Estimated by a model fitted to DFT

cubic TiRu(110)/pyrite-type PdSb2(111) stack | ML-estimated r²SCAN+rVV10 | work of separation per unit area 2.92 J/m2